Surrogate-model predictions

surrogate HSE06 hybrid DFT gives Cr migration by the interstitial mechanism in GeO2 (P42/mnm) (rutile, charge +4) a migration barrier of 1.48 eV.
ML-predicted r2SCAN meta-GGA gives I migration by the vacancy mechanism in NiSi (Pnma) (orthorhombic, on Ni's site, paired with a vacancy of Ni) a migration barrier of 2.46 eV.
ML-estimated HSE06 hybrid DFT gives interstitial Sb diffusion in cuprite cuprous oxide (singly positive) a migration barrier of 0.56 eV.
ML-r2SCAN meta-GGA predicts that interstitial H diffusion in rhombohedral lanthanum aluminate (singly positive) has a migration barrier of 0.51 eV.
ML-predicted r2SCAN meta-GGA gives interstitial Ge diffusion in bixbyite indium oxide (net charge +4) a migration barrier of 1.58 eV.
ML-estimated r2SCAN meta-GGA gives interstitial Te diffusion in zircon-type ZrSiO4 (net charge 0) a migration barrier of 0.25 eV.
ML-predicted r2SCAN meta-GGA gives Mn migration by the interstitial mechanism in SiC (P63mc) (4H, charge 0) a migration barrier of 2.29 eV.
surrogate r2SCAN meta-GGA predicts that interstitial C diffusion in α-quartz silica (doubly negative) has a migration barrier of 2.16 eV.
estimated r2SCAN meta-GGA gives O migration by the vacancy mechanism in TiN (Fm-3m) (rock-salt, on Ti's site, paired with a vacancy of Ti) a migration barrier of 4.1 eV.
surrogate HSE06 hybrid DFT predicts that interstitial Ge diffusion in rhombohedral lithium tantalate (net charge +4) has a migration barrier of 2.7 eV.
ML-r2SCAN meta-GGA gives Sb migration by the vacancy mechanism in ZnSe (F-43m) (zinc-blende, on Zn's site, paired with a vacancy of Zn, charge -1) a migration barrier of 1.63 eV.
estimated r2SCAN meta-GGA gives V_Si-mediated Mo_Si diffusion in fluorite-type nickel disilicide a migration barrier of 1.96 eV.
estimated HSE06 hybrid DFT predicts that interstitial P diffusion in wurtzite zinc oxide (singly positive) has a migration barrier of 1.43 eV.
ML-predicted r2SCAN meta-GGA predicts that interstitial C diffusion in diamond-cubic silicon (doubly positive) has a migration barrier of 0.55 eV.
estimated HSE06 hybrid DFT predicts that interstitial In diffusion in zinc blende ZnTe (triply positive) has a migration barrier of 1.22 eV.
estimated r2SCAN meta-GGA gives Bi migration by the vacancy mechanism in Ag (Fm-3m) (fcc, on Ag's site, paired with a vacancy of Ag) a migration barrier of 0.75 eV.